Machine-learning estimates, not calculations

ZnSe(110) (F$\bar{4}$3m) grown on Al$_{5}$C$_{3}$N(0001) (P6$_{3}$/mmc)
functional: ML-predicted r2SCAN+rVV10
interfacial work of separation: 0.41 J/m²

ScAs(100) (Fm$\bar{3}$m) grown on HfB$_{12}$(100) (Fm$\bar{3}$m)
functional: ML-predicted r2SCAN+rVV10
interfacial work of separation: 2.37 J/m²